Q: What does ML-r2SCAN+rVV10 give for TiAl (101) bonded to BaF₂ (111) (remark: this method failed a lab check)?
A: The work of separation is 0.7 J/m².

Task: estimate the ML-r²SCAN result for the (100) surface plane of K₃Fe₂O₄ (space group Fdd2, no. 43).
Answer: ionization potential 1.8 eV

Q: What does ML-r²SCAN give for a dilute solid solution of nickel in alpha-chromium?
A: The heat of solution with respect to the pure elemental solute is 0.5 eV.

Task: estimate the ML model of the study of adsorption in HSE06 (starting from r2SCAN's structures) result for the (11-21) surface of Fe6SiSnC (space group P-62m).
Answer: energy of adsorption of OH from the Heyd–Scuseria–Ernzerhof (HSE06) functional -0.7 eV

Q: What does ML-r²SCAN give for NiCu₁₄Si (space group Amm2, no. 38)?
A: The incompressibility is 168 GPa.

Q: What does ML-r2SCAN+rVV10 give for the Ni (100)–1L-MoSSe (S side down) interface?
A: The rigid work of separation is 1.8 J/m².

Q: What does ML-r2SCAN and r2SCAN+rVV10 give for Cs₄O₃ (space group P2₁/m, no. 11)?
A: The electronic contribution to the dielectric constant is 3.5.

Task: estimate the ML-r²SCAN result for the (11-1) surface plane of Na₂SmPd₂Te₄ (space group C2/m, no. 12).
Answer: γ_surf 0.3 J/m²

Task: estimate the ML-r²SCAN result for a-ZrO₂ with an Al₃Cu metal gate (remark: a learned potential made the glass).
Answer: unrelaxed work of adhesion 2.0 J/m²

Task: estimate the ML-r²SCAN result for C₁₅H₁₆INO (space group P-1, no. 2).
Answer: lattice contribution to the thermal conductivity at 300 K (directional average, single isotope per element, r2SCAN + BTE) 1.3 W/(m·K)

Q: What does ML-r²SCAN give for RbNa₂P₃O₉ (space group P-1, no. 2) (remark: without LO-TO splitting)?
A: The ω_max(Γ) is 1292 1/cm.

Task: estimate the ML-r²SCAN result for CdAlSbS (space group Pca21).
Answer: electronic contribution to the dielectric constant 7.7

Q: What does ML-r2SCAN+rVV10 give for the (0001) surface plane of NaGaSn₂Br₆ (space group R3, no. 146) (from the bulk band edges)?
A: The ionization potential is 5.9 eV.

Task: estimate the ML-r2SCAN+rVV10 with HSE06 band edges result for a Va_Se center in InSiSe₃ (space group R-3, no. 148) (remark: further charges may be stable).
Answer: transition level ε(1+/0) measured from the VBM 0.7 eV

Task: estimate the ML-r2SCAN with HSE06's shift result for amorphous Ag43Si21As4Te32 (remark: a learned potential made the glass; this method failed a lab check).
Answer: predicted optical gap E_opt from Tauc extrapolation 0.8 eV

Task: estimate the ML-r2SCAN+U result for Ba₈Ti₆O₁₉(O₂) (space group P2₁/c, no. 14) (remark: without LO-TO splitting).
Answer: ω_max(Γ) 865 1/cm

Q: What does ML-r2SCAN+rVV10 with HSE06 band edges give for the NbN (100)–1L-GaSe interface (remark: this method failed a lab check)?
A: The electron injection barrier is 0.4 eV.

Task: estimate the ML-r²SCAN result for Al₅InCu₁₀Rh (space group Ibca, no. 73).
Answer: ΔHf -0.2 eV atom⁻¹

Q: What does ML-r2SCAN+rVV10 give for NpAsO₄ (space group P-1, no. 2)?
A: The hole effective mass is 20 m₀.

Task: estimate the ML-r2SCAN+rVV10 result for Na₂PtCl₄ (space group P4/mmm, no. 123) (300 K).
Answer: isotope-pure lattice thermal conductivity (LTC) 1.4 W/(m·K)

Q: What does ML-r²SCAN give for the (011) surface plane of Hg₃Hf₂O₆ (space group P-1, no. 2)?
A: The ionization potential is 6.7 eV.

Task: estimate the ML-r2SCAN+rVV10 result for glassy Si₀.₅₅Zn₀.₄₅O₀.₆₂N₀.₆₂ (remark: a learned potential made the glass).
Answer: formation energy relative to the pure elements -1.6 eV atom⁻¹

Task: estimate the ML-r2SCAN+rVV10 result for BaWO₄ (112) with a XeF₄ (10-2) overlayer (remark: this method failed a lab check).
Answer: work of separation 0.6 J/m²

Q: What does ML-r2SCAN+rVV10 with HSE06 band edges give for V (110) bonded to GaN (11−20)?
A: The electron injection barrier is 0.8 eV.

Task: estimate the ML-r²SCAN result for amorphous SiO₂/HfO₂ with a mixed-oxide dipole layer (50% Ga, 50% Sm) (remark: a learned potential made the glass; this method failed a lab check; the HfO2 is largely crystalline).
Answer: ΔVth -0.25 V

Q: What does ML-r2SCAN with hybrid band edges give for amorphous Y0.6Zr0.4O1.7 on monolayer WSe2 (remark: a learned potential made the glass; this method failed a lab check)?
A: The ΔEc (barrier for electrons) is 2.3 eV.

Task: estimate the ML-r2SCAN with HSE06's shift result for glassy As₄Sb₁₃Se₈₃ (remark: a learned potential made the glass; this method failed a lab check).
Answer: predicted optical gap E_opt from Tauc extrapolation 1.3 eV

Task: estimate the ML-r²SCAN result for a dilute solid solution of bismuth in body-centered cubic tantalum.
Answer: heat of solution with respect to the pure elemental solute 0.7 eV

Task: estimate the ML model of the study of a defect (r2SCAN, against HSE06's band edges) result for interstitial Mg in MgGeO3 (space group R-3) (remark: further charges may be stable).
Answer: energy of formation of the defect with the Fermi energy at the gap centre, in the growth limit that favours it 2.0 eV

Task: estimate the ML-r2SCAN with HSE06's shift result for glassy Ag₃₁Ga₇Se₆₂ (remark: a learned potential made the glass; this method failed a lab check).
Answer: predicted optical gap E_opt from Tauc extrapolation 0.8 eV

Q: What does ML-r²SCAN give for Ca₃GaNi₃AgSn₅ (space group Ibam, no. 72)?
A: The incompressibility is 72 GPa.

Q: What does ML-r²SCAN give for a-SiO₂ with a largely disordered Zr₃Ba metal gate (remark: a learned potential made the glass)?
A: The unrelaxed work of adhesion is 3.2 J/m².